| Formula | Space group | Case | Functional | Result |
|---|---|---|---|---|
| Li3Ca3Bi2As3O15 | P31c | - | ML-r2SCAN, of the electrons alone, at long wavelengths | refractive index 1.88 |
| Li3Ni2TaO6 | C2/m | - | ML-r2SCAN shifted to the HSE06 gap | birefringence at 589 nm 0.084 |
| LaBiSn2 | Pnma | - | ML-r2SCAN | interband ε2 (0.5 eV) 72 |
| Ti6ZnGa5 | Immm | - | ML-r2SCAN | sunlight absorbed by an opaque piece 46.1 % |
| Sr2Ge(100) surface | Pnma | - | ML-r2SCAN | estimated gap at face 0.39 eV |
| Ti3BiN2 | P63/mmc | - | ML-PBEsol | states at Fermi level 0.68 per eV per atom |
| Li3YAl2O6 | C2/m | - | ML-r2SCAN | hole density of states mass 4.6 m_e |
| ZnV2S4 | Imm2 | - | ML-r2SCAN | electron mass (along c) 4.3 m_e |
| Mn2Li2IrPtGa2 | P-4m2 | - | ML-r2SCAN | permittivity at 633 nm (ε2) 13.5 |
| Na2SiS3 | Cmc21 | at 300 K | ML-r2SCAN | lattice thermal conductivity 1.43 W/(m K) |
| Zr8Ti7Fe18SnC19 | P-1 | - | ML-r2SCAN | density 6.59 g/cm³ |
| Sr3CaMn8In2Ga6 | I4/mmm | - | ML-r2SCAN | elastic constant (C33) 84 GPa |